These calculated values have been blurred a little, so none is exact

| Compound | System | Method | Charge transition level (+1/0) below the conduction band minimum [eV] |
|---|---|---|---|
| 4H-SiC | B on C's site next to P on Si's site | approximate HSE06 | 3.81 |